Estimated by a model fitted to DFT

With ML-estimated DFT-HSE06, we obtain for Pt on Si's site next to interstitial vanadium (V, which isn't a vacancy) in diamond cubic Si (Fd-3m) a binding energy (positive if they attract) (Fermi level at the valence band's top) of 0.41 eV. Calculations on a complex of a K atom occupying a La site and a vacancy on the La site in hexagonal La2O3 with ML-HSE06 yield a binding energy (positive if they attract) (Fermi level at mid-gap) of -0.65 eV. With estimated HSE06, we obtain for a single F interstitial immediately neighbouring the P_Hf substitutional defect in monoclinic HfO2 a binding energy (positive if they attract) (P_Hf(+1) + F_i(+1) → P_Hf–F_i(+2)) of 0.35 eV. Calculations on beryllium substituting for titanium next to silicon at a titanium site in anatase TiO2 with estimated HSE06 yield a binding energy (positive if they attract) (Be_Ti(0) + Si_Ti(0) → Be_Ti–Si_Ti(0)) of 0.59 eV. Calculations on a single H interstitial in the first coordination shell of substitutional Sr on the Hf site in zircon-type HfSiO4 with ML-estimated HSE06 yield a defect-pair binding energy for Sr_Hf(0) + H_i(+1) → Sr_Hf–H_i(+1) of 0.54 eV. Calculations on Al on the Zn sublattice immediately neighbouring Be on the Ga sublattice in InGaZnO4 (P2/m) (an ordered alloy) with ML-predicted HSE06 yield a binding energy associated with Al_Zn(+1) + Be_Ga(-1) → Al_Zn–Be_Ga(0) of 0.43 eV. With ML-estimated HSE06, we obtain for interstitial chlorine beside substitutional molybdenum on the yttrium sublattice in cubic Y2O3 (Ia-3) an energy lowering upon pairing, Mo_Y(+2) + Cl_i(0) → Mo_Y–Cl_i(+2) of 0.78 eV. Calculations on Mo on Zn's site next to a vacancy of O in wurtzite ZnO with surrogate HSE06 yield a fixed-charge binding energy for Mo_Zn(+1) + v_O(+2) → Mo_Zn–v_O(+3) of -0.4 eV. With ML-predicted HSE06, we obtain for the nearest-neighbour configuration of the Mn_i defect and Mn at an interstitial site in zinc-blende SiGe (F-43m) (an ordered alloy) a binding energy associated with Mn_i(0) + Mn_i(0) → Mn_i–Mn_i(0) of 0.85 eV. Calculations on Ag on the In sublattice immediately neighbouring Sc at a site normally held by In in zinc-blende InP (F-43m) with surrogate HSE06 yield a binding energy (positive if they attract) (between neutral defects) of 0.05 eV. Calculations on Cl substituting for As next to a vacant In site in CuAu-I ordered InGaAs2 (P-4m2) (an ordered alloy) with surrogate HSE06 yield a binding energy (positive if they attract) (Cl_As(+1) + v_In(-2) → Cl_As–v_In(-1)) of 2.17 eV. Calculations on zirconium substituting for boron beside calcium replacing a boron atom in h-BN (P63/mmc) with ML-estimated HSE06 yield a complex binding energy, Ca_B(+1) + Zr_B(+1) → Ca_B–Zr_B(+2) of 0.69 eV.